Estimated by a model fitted to DFT

ML-estimated DFT-HSE06 run on α-SnO in P4/nmm, Fe on Sn's site next to In on Sn's site (remark: shallow levels aren't counted) finished: (0/−) thermodynamic transition level above the valence band edge = 0.6 eV
ML-DFT-HSE06 run on diamond cubic elemental silicon in Fd-3m, no. 227, germanium-vacancy complex finished: E_bind (neutral defects, positive if bound) = 0.43 eV
ML-predicted DFT-HSE06 run on cubic scandium sesquioxide in Ia-3, no. 206, complex formed by a missing oxygen atom and a zinc-on-scandium substitution (remark: shallow levels aren't counted) finished: (2+/+) thermodynamic transition level above the valence band edge = 0.6 eV
estimated DFT-HSE06 run on monoclinic hafnium(IV) oxide in P21/c, no. 14, complex formed by a carbon-on-hafnium substitution and a silver-on-hafnium substitution finished: E_bind (neutral defects, positive if bound) = 1.47 eV
ML-DFT-HSE06 run on CuAu-I ordered In0.5Ga0.5As in P-4m2, no. 115, complex formed by a zinc-on-gallium substitution and a phosphorus-on-indium substitution, alloy in an ordered configuration finished: E_bind ((P_In-Zn_Ga)• formed from P_In•• + Zn_Ga′, positive if bound) = 0.6 eV
surrogate DFT-HSE06 run on α-quartz GeO2 in P3121, Nb on Ge's site next to Nb on Ge's site (remark: shallow levels aren't counted) finished: (2+/+) thermodynamic transition level above the valence band edge = 3.67 eV
ML-DFT-HSE06 run on zircon-type hafnium(IV) silicate, complex formed by interstitial cobalt and a nitrogen-on-oxygen substitution finished: E_bind ((N_O-Co_i)′′ formed from N_O′ + Co_i′, positive if bound) = -0.03 eV
ML-predicted DFT-HSE06 run on bixbyite diindium trioxide in Ia-3, no. 206, complex formed by a gallium-on-indium substitution and a beryllium-on-indium substitution finished: E_bind (neutral defects, positive if bound) = 0.12 eV
surrogate DFT-HSE06 run on tetragonal SrTiO3 in I4/mcm, interstitial N next to interstitial vanadium (V, which isn't a vacancy) (remark: shallow levels aren't counted) finished: (+/0) thermodynamic transition level above the valence band edge = 2.68 eV
ML-predicted DFT-HSE06 run on 4H-SiC in P63mc, N on C's site next to interstitial Be finished: E_bind ((N_C-Be_i)× formed from N_C• + Be_i× + e⁻, positive if bound) = 0.42 eV
ML-predicted DFT-r2SCAN run on ordered ferroelectric Hf0.5Zr0.5O2 in Pc, no. 7, interstitial chromium diffusion, charge state +3 finished: migration barrier = 2.65 eV
ML-predicted DFT-r2SCAN run on AlAs in F-43m, Ba migration by the vacancy mechanism, zinc-blende, on Al's site, paired with a vacancy of Al, charge -4 finished: migration barrier = 2.34 eV
estimated DFT-HSE06 run on InGaZnO4 in P2/m, Ti on Ga's site next to Zr on Zn's site, an ordered alloy finished: E_bind ((Ti_Ga-Zr_Zn)••• formed from Ti_Ga• + Zr_Zn••, positive if bound) = -0.45 eV
ML-estimated DFT-HSE06 run on beta-Ga2O3 in C2/m, interstitial Be next to interstitial Cu (remark: shallow levels aren't counted) finished: (4+/3+) thermodynamic transition level above the valence band edge = 1.28 eV
ML-predicted DFT-HSE06 run on ZB gallium monoarsenide, complex formed by a titanium-on-gallium substitution and a tantalum-on-gallium substitution finished: E_bind ((Ta_Ga-Ti_Ga)• formed from Ta_Ga• + Ti_Ga×, positive if bound) = 0.2 eV
estimated DFT-r2SCAN run on zinc-blende ZnS in F-43m, no. 216, interstitial palladium diffusion, charge state +2 finished: migration barrier = 0.83 eV